formula & symmetry & functional & incompressibility [GPa] \\
\hline
Ta3Cr3Fe4W6N8 & No. 129 & ML-r2SCAN meta-GGA & 301 \\
Hf2Zr2Bi5As & No. 25 & ML-r2SCAN meta-GGA & 85 \\
ZnGaCo4 & No. 166 & ML-r2SCAN+rVV10 & 170 \\
C13H11N3O5 & No. 7 & ML-r2SCAN+rVV10 & 15.6 \\
Sr3LiZn11Cd3 & No. 47 & ML-r2SCAN+rVV10 & 55 \\
La4In3Ag9Au7 & No. 38 & ML-r2SCAN meta-GGA & 88 \\
LaNiPdGe2 & No. 129 & ML-r2SCAN meta-GGA & 120 \\
Ba2PdAuIn4 & No. 38 & ML-r2SCAN meta-GGA & 45.0 \\
NiB16H22 & No. 8 & ML-r2SCAN+rVV10 & 13.3 \\
LaY2ScAs4 & No. 69 & ML-r2SCAN+rVV10 & 81 \\
CsNaHfF6 & No. 163 & ML-r2SCAN meta-GGA & 22.2 \\
RaBi2Ru & No. 129 & ML-r2SCAN meta-GGA & 39.8 \\
Zr7TaC8 & No. 225 & ML-r2SCAN meta-GGA & 246 \\
SrSc2TiS6 & No. 162 & ML-r2SCAN meta-GGA & 48.7 \\
Zr7PtFeRh7As8 & No. 6 & ML-DFT (PBEsol) & 180 \\
PdPt3Dy4O14 & No. 12 & ML-r2SCAN meta-GGA & 207 \\
Fe2Ni6F & Cmmm & ML-DFT-LDA & 213 \\
CePt2B2C & No. 139 & ML-r2SCAN+rVV10 & 209 \\
LaHo3(OH)12 & No. 44 & ML-r2SCAN meta-GGA & 80 \\
ScFeSb & F-43m & ML-r2SCAN+rVV10 & 88 \\
PrAgSn & No. 44 & ML-r2SCAN meta-GGA & 70 \\
TlIn4 & No. 68 & ML-r2SCAN meta-GGA & 36.1 \\
K3Pt4Cd4 & No. 217 & ML-DFT (PBEsol) & 63 \\
LiNiVO4 & Imma & ML-r2SCAN meta-GGA & 131 \\